Ru/c-BN(110) Schottky contact by ML-r²SCAN => specific interfacial energy 4.43 J/m2
Sc2Mn12ZnGe11 (space group P4/mmm) by ML-r²SCAN => E_form -0.26 eV/atom
Ti8BiSb2 (space group P-4) by ML-r²SCAN => bare plasma frequency ωpl 1.26 eV
amorphous arsenic-antimony-selenium-sulfur (18 at.% As, 16 at.% Sb, 31 at.% Se and 35 at.% S) by ML-r²SCAN with HSE06's shift (remark: a learned potential made the glass; this method failed a lab check) => predicted optical band gap (Tauc) 1.64 eV